{"compound": "Ga3CoY3Si2", "space_group": "P-62m", "system": "(11-21) slab", "method": "ML-PBEsol", "surface energy [J/m2]": 1.4}
{"compound": "melt-quenched amorphous La20.9Si19.3O39.5N20.3", "method": "ML-r2SCAN+rVV10", "remark": "a learned potential made the glass", "Young's modulus [GPa]": 92}
{"compound": "AlZn2AgS4", "space_group": "I-42m", "system": "Li substitutional on Zn (LiZn)", "method": "ML-HSE06", "remark": "further charges may be stable", "transition level above valence band (0/-1) [eV]": 0.3}
{"compound": "a-Al2O3–Cu3La interface", "method": "ML-r2SCAN", "remark": "a learned potential made the glass; this method failed a lab check", "effective work function [eV]": 3.4}
{"compound": "TiSe2", "space_group": "C2/m", "system": "(001) surface, from the bulk band edges", "method": "ML-HSE06", "ionization energy [eV]": 5.7}
{"compound": "AlNbSc2C2", "space_group": "P63/mmc", "method": "ML-r2SCAN", "energy of formation [eV/atom]": -0.7}
{"compound": "Zn8Ba8SiGe7Se32", "space_group": "P21/c", "method": "ML-r2SCAN and r2SCAN+rVV10", "electronic permittivity": 6.2}
{"compound": "HfAg2Rb2S4", "space_group": "C2/m", "method": "ML-HSE06", "predicted band gap [eV]": 1.5}
{"compound": "AlInN2(010) [Pmc21] [wurtzite (10-10)]/ZrH2(112) [I4/mmm] stack", "method": "ML-r2SCAN+rVV10", "remark": "this method failed a lab check", "work of separation [J/m²]": 2.4}
{"compound": "Ru3Rh2FeMn3", "space_group": "Amm2", "method": "ML-r2SCAN", "plasma frequency [eV]": 2.9}
{"compound": "Mo2Ta6O21", "space_group": "I4/mmm", "method": "ML-PBEsol", "static permittivity": 56}
{"compound": "SnZr6As2Se3", "space_group": "C2/m", "method": "ML-r2SCAN+rVV10", "bulk modulus [GPa]": 112}